At the ML-r2SCAN level, rhombohedral AlGe₃Si₃O₁₂N in R3 shows a static k value of 4.87.
According to ML-BEEF-vdW, on RPBE's structures, the orthorhombic ScInSbS(101) surface in Pmn2₁ has a H adsorption energy (BEEF-vdW) of -0.09 eV.
According to ML-r²SCAN+rVV10 with HSE06 band edges, NbFeSb (110) with a MnO₂ (100) overlayer has a valence band offset ΔE_v (positive if lower in NbFeSb) of -0.98 eV.
At the ML-r²SCAN+rVV10 level, the hexagonal Zr₅Sb₄(112̄2) surface in P6₃/mcm shows a workfunction of 3.93 eV.
At the ML-r²SCAN+rVV10 with HSE06 band edges level, Na (110)/delafossite-type CuAlO₂ (011̄2) shows an n-type barrier height of 0.85 eV.
According to ML-r²SCAN+rVV10 with HSE06 band edges, a C-for-As substitution (C_As) in tetragonal InAlAs₂ in I4̄2d (remark: further charges may be stable) has an ε(0/-) − E_v of 0.03 eV.
According to ML-r2SCAN, the Ga₂AsSb (110)/Y₃Au₂ interface has a specific interface energy γ_i of -1.13 J/m².
At the ML-r²SCAN+rVV10 level, a film of LaZn (110) on BP (110) (remark: this method failed a lab check) shows an interfacial work of separation of 2.37 J/m².
According to ML-HSE06, monoclinic KTeCl₅ in Cc has a predicted band gap of 3.73 eV.
According to ML-r2SCAN, the triclinic CuOsF₆(212) surface in P1̄ (from the bulk band edges) has a VBM depth below vacuum of 6.85 eV.
At the ML-r²SCAN+rVV10 with HSE06 band edges level, Nb₂AlC (0001) on K₂SiF₆ (111) (remark: this method failed a lab check) shows an n-type barrier height of 4.20 eV.
At the ML-r²SCAN+rVV10 level, YMnZr5W11O48 in Cm shows a K_0 of 35.5 GPa.